# Approximate values from a learned model for materials that may not exist (not first-principles results)

With ML-r²SCAN+rVV10, we obtain for Ba2Sb2As (space group #71) an ε2^inter(1 eV) of 12. Calculations on Mg2Au3Zn (space group P-31m) with ML-r2SCAN meta-GGA yield an ε2^inter(1 eV) of 30. With ML-r2SCAN meta-GGA, we obtain for intermetallic MnAu4Zn3 (space group #123) an ε2^inter(1 eV) of 20. With ML-r2SCAN meta-GGA, we obtain for intermetallic Ga5Ir (space group #65) an ε2^inter(1 eV) of 33.